# Surrogate-model predictions for materials that may not exist (not simulated directly)

ML-r²SCAN run on ScPt₇ (space group Pbam) finished: ε_2 at 2 eV excluding the intraband (Drude) term = 22.5
ML-r²SCAN run on Sc6TeSe2S3 (space group C2/m) finished: ε_2 at 2 eV excluding the intraband (Drude) term = 6.61
ML-r²SCAN run on Ca₃As (space group Pmmn) finished: ε_2 at 2 eV excluding the intraband (Drude) term = 6.9
ML-r²SCAN run on Sr2CuTe2Br2 (space group P-4m2) finished: ε_2 at 2 eV excluding the intraband (Drude) term = 0.69